compound; symmetry; system; functional; remark; result
Rh₂Si/gallium nitride (0001̄); -; -; ML-r2SCAN with HSE06 band edges; this method failed a lab check; φ_Bn 1.05 eV
tetragonal In1 Si2 Tm2; P4/mbm, no. 127; (100) slab; ML-DFT-r2SCAN; -; E_vac − E_F 3.97 eV
monoclinic Ag2 Al2 Se1 Te3; C2, no. 5; Ag vacancy; ML-r2SCAN+rVV10 with HSE06 band edges; further charges may be stable; ε(0/-) − E_v 0.06 eV
rhombohedral Sb (antimony); R3̄m, no. 166; dilute Ge solute; ML-r2SCAN+rVV10; -; solution energy referenced to the solute's elemental chemical potential 0.27 eV
HfO2; P21/c; F on O's site; ML-DFT-HSE06; further charges may be stable; ε(0/-) − E_v 5.67 eV
triclinic Hf7 O16 Os1; P1, no. 1; Os vacancy; ML-r2SCAN with HSE06 band edges; further charges may be stable; ε(+/0) − E_v 0.56 eV
monoclinic Ca3 I2 O11 U1; P2₁/c, no. 14; (011) slab; ML-DFT-r2SCAN; -; specific surface energy 0.55 J m⁻²
rhombohedral Be₃P₂ (beryllium phosphide); R32, no. 155; (0001) slab; ML-r2SCAN+rVV10; -; specific surface energy 0.67 J m⁻²
hexagonal Er2 Ge3 Pd1; P6₃/mmc, no. 194; (101̄2) slab; ML-r2SCAN+rVV10; -; specific surface energy 1.40 J m⁻²
ScCoAl; P63/mmc; (21-30) surface; ML-DFT-r2SCAN; -; specific surface energy 1.68 J m⁻²
rhombohedral O24 Te7 U1; R3̄, no. 148; -; ML-DFT-r2SCAN; -; shear modulus of elasticity 105 GPa
tetragonal Pd3 Si1 Zn2; P4/mmm, no. 123; -; ML-DFT-r2SCAN; -; estimated energy gap 0.00 eV
cubic Ag3 Cu1 Pd13 Pt4 Sc1; F4̄3m, no. 216; -; ML-DFT-r2SCAN; -; Drude plasma energy ħΩ_p 3.93 eV
monoclinic Ag1 Ge1 Pd3; P2₁/m, no. 11; (010) slab; ML-r2SCAN+rVV10; -; E_vac − E_F 4.79 eV
hexagonal hafnium diboride (101̄1)/cubic calcium sulfide (100) stack; -; -; ML-r2SCAN+rVV10 with HSE06 band edges; this method failed a lab check; φ_Bn 0.77 eV
GaAs0.125Sb0.875/In0.1875Al0.8125As0.25Sb0.75 on InP(001); -; -; ML-HSE06+SOC; this method failed a lab check; conduction band offset of In₀.₁₈₇₅Al₀.₈₁₂₅As₀.₂₅Sb₀.₇₅ with respect to GaAs₀.₁₂₅Sb₀.₈₇₅ 0.08 eV
orthorhombic Ga2 In1 Pd1; Cmcm, no. 63; (041) slab; ML-DFT-r2SCAN; -; E_vac − E_F 4.26 eV
monoclinic Ca4 La1 O12 Sc1 Ta2; P2₁, no. 4; -; ML-DFT-r2SCAN; -; directionally averaged lattice thermal conductivity κ_l at room temperature for a monoisotopic composition (Peierls–Boltzmann equation, r2SCAN) 2.35 W/(m K)
La3SbHO2Cl; P4/nmm; -; ML-r2SCAN+rVV10; -; estimated energy gap 0.76 eV
cubic Cl12 Mn1 Sb4 V1; Fm3̄m, no. 225; -; ML-r2SCAN+U+rVV10 and HSE06; -; ε_s 17.8
amorphous Hf61La25Ba14 oxide; -; -; ML-DFT-r2SCAN; a learned potential made the glass; total dielectric constant (electronic + ionic) 19.0
tetragonal Al4 Mg1 Mn1 Se8; P4̄, no. 81; -; ML-DFT-HSE06; -; estimated energy gap 3.54 eV
triclinic Au3 Ge1 Mg1; P1̄, no. 2; -; ML-DFT-r2SCAN; -; ΔE_f -0.19 eV per atom
monoclinic Ga4 O8 Ti1; C2/m, no. 12; O-site Cl, under the most favorable growth conditions for the defect; ML-r2SCAN with HSE06 band edges; further charges may be stable; E_form (E_F at midgap) -0.24 eV